Estimated by a model fitted to DFT

estimated r2SCAN+rVV10 gives TaN(11-20) [P-6m2] deposited on YRh2(110) a work of separation of 3.59 J/m².

estimated r2SCAN+rVV10 gives NbB(010) deposited on RuSi(110) (remark: this method failed a lab check: work of separation) a work of separation of 4.77 J/m².

estimated r2SCAN+rVV10 predicts that Cmcm TiSi2(010) on R-3m BaTiF6(01-12) (remark: this method failed a lab check: work of separation) has a work of separation of 1.04 J/m².

estimated r2SCAN+rVV10 predicts that Hf2Si(211) deposited on WSe2(0001) (remark: this method failed a lab check: work of separation) has a work of separation of 0.83 J/m².